These calculated values have been blurred a little, so none is exact.

Within approximate r2SCAN, the E(In site, bulk In0.5Al0.5As) − E(main interface site) for Cd replacing Al, Ga or In at the interface of In0.5Al0.5As grown on (001) In0.5Ga0.5As (sheet concentration of 1.44×10¹⁴ atoms/cm²) comes to about 0.18 eV.
The approximate HSE06 result for the [0 1 0] migration barrier of indium diffusing interstitially in β-gallium sesquioxide (q = +3) (remark: In r2SCAN a form with the displaced host atom further from the guest, or the host further rearranged, lies up to 0.2 eV below the lowest compact form) is 1.20 eV.
We consider a Σ5(210) copper grain boundary with carbon occupying interstitial position 1, for which the approximate r²SCAN (Ansatz, on a learned potential's structure, grain ang: 15, mesh ang: 56) segregation energy per defect is about -1.25 eV.
Turning to the indium–vacancy pair moving on the copper sublattice in fcc copper, the approximate r2SCAN highest solute-jump saddle-point energy E_sp amounts to 0.20 eV.
The entry for the antimony-indium pair (Sb_Ge–In_Ge) in alpha-germanium records the approximate r2SCAN ΔE relative to the closest pair (lowest found, q = 0, d = 5.68 Å) as about 0.03 eV.
The approximate r2SCAN value of the E(Ga site, bulk In0.5Ga0.5P) − E(main interface site) for Zn in place of Al, Ga or In at the interface of In0.5Al0.5P on In0.5Ga0.5P(001) (1.55×10¹⁴ per cm²) is -0.04 eV.
The barrier height for electrons going from Hg0.6875Zn0.3125S0.375Te0.625 to Zn0.0625Cd0.5625Mg0.375S0.375Te0.625 obtained with approximate HSE06+SOC for Hg0.6875Zn0.3125S0.375Te0.625/Zn0.0625Cd0.5625Mg0.375S0.375Te0.625 on ZnTe(001) is about 0.9 eV.
